| Compound | Theory | Remark | ΔV_th [V] |
|---|---|---|---|
| (Sn,Zr)O_x-inserted amorphous SiO₂/HfO₂ (inserted cations: 50% Sn, 50% Zr) | ML-r2SCAN meta-GGA | a learned potential made the glass; this method failed a lab check; the HfO2 is largely crystalline | -0.101 |
| (Li,Nb)O_x-inserted amorphous SiO₂/HfO₂ (inserted cations: 75% Li, 25% Nb) | ML-r2SCAN meta-GGA | a learned potential made the glass; this method failed a lab check; the HfO2 is largely crystalline | -0.805 |
| amorphous SiO2/HfO2 with an oxide layer of 75% Ta and 25% Be | ML-r2SCAN meta-GGA | a learned potential made the glass; this method failed a lab check; the HfO2 is largely crystalline | -0.067 |
| (Zr,Ag)O_x-inserted amorphous SiO₂/HfO₂ (inserted cations: 75% Zr, 25% Ag) | ML-r2SCAN meta-GGA | a learned potential made the glass; this method failed a lab check; the HfO2 is largely crystalline | -0.425 |
| amorphous SiO2/HfO2 with an oxide layer of 75% Be and 25% Y | ML-r2SCAN meta-GGA | a learned potential made the glass; this method failed a lab check; the HfO2 is largely crystalline | -0.070 |
| (Tb,Po)O_x-inserted amorphous SiO₂/HfO₂ (inserted cations: 50% Tb, 50% Po) | ML-r2SCAN meta-GGA | a learned potential made the glass; this method failed a lab check; the HfO2 is largely crystalline | -0.727 |
| amorphous SiO2/HfO2 with an oxide layer of 50% Dy and 50% Ta | ML-r2SCAN meta-GGA | a learned potential made the glass; this method failed a lab check; the HfO2 is largely crystalline | -0.175 |
| amorphous SiO2/HfO2 with an oxide layer of 50% Ca and 50% Bi | ML-r2SCAN meta-GGA | a learned potential made the glass; this method failed a lab check; the HfO2 is largely crystalline | -0.858 |
| (V,Ti)O_x-inserted amorphous SiO₂/HfO₂ (inserted cations: 50% V, 50% Ti) | ML-r2SCAN meta-GGA | a learned potential made the glass; this method failed a lab check; the HfO2 is largely crystalline | -0.207 |
| (Rb,U)O_x-inserted amorphous SiO₂/HfO₂ (inserted cations: 50% Rb, 50% U) | ML-r2SCAN meta-GGA | a learned potential made the glass; this method failed a lab check; the HfO2 is largely crystalline | -0.867 |
| (Bi,Ra)O_x-inserted amorphous SiO₂/HfO₂ (inserted cations: 50% Bi, 50% Ra) | ML-r2SCAN meta-GGA | a learned potential made the glass; this method failed a lab check; the HfO2 is largely crystalline | -1.177 |
| (Pr,Rb)O_x-inserted amorphous SiO₂/HfO₂ (inserted cations: 75% Pr, 25% Rb) | ML-r2SCAN meta-GGA | a learned potential made the glass; this method failed a lab check; the HfO2 is largely crystalline | -0.989 |